Approximate values from a learned model for real and hypothetical materials.

Q: What does ML-r2SCAN+rVV10 give for Ge61As6Te11Se22 glass (at.%) (remark: a learned potential made the glass)?
A: The Young modulus is 44 GPa.

Q: What does ML-r2SCAN+rVV10 give for SiO2–La2O3–B2O3 glass (82.4 mol% SiO2, 11.8 mol% La2O3, 5.9 mol% B2O3) (remark: a learned potential made the glass)?
A: The Young modulus is 61 GPa.

Task: estimate the ML-r2SCAN+rVV10 result for B44C40N16 glass (at.%, ρ = 2.362 g/cm³) (remark: a learned potential made the glass).
Answer: Young modulus 268 GPa

Task: estimate the ML-r2SCAN+rVV10 result for Lu2O3–Al2O3–BaO glass (30.2 mol% Lu2O3, 28.6 mol% Al2O3, 41.3 mol% BaO) (remark: a learned potential made the glass).
Answer: Young modulus 80 GPa

Task: estimate the ML-r2SCAN+rVV10 result for Hf0.36Al0.29Zr0.23Si0.12O0.74N0.74 glass (remark: a learned potential made the glass).
Answer: Young modulus 161 GPa

Q: What does ML-r2SCAN+rVV10 give for amorphous Mo42K39Te19 oxide (remark: a learned potential made the glass)?
A: The Young modulus is 29 GPa.

Q: What does ML-r2SCAN+rVV10 give for Zr15Si45Te40 glass (at.%) (remark: a learned potential made the glass)?
A: The Young modulus is 38 GPa.

Q: What does ML-r2SCAN+rVV10 give for amorphous Ge51Sb15Te18Se16 (remark: a learned potential made the glass)?
A: The Young modulus is 38 GPa.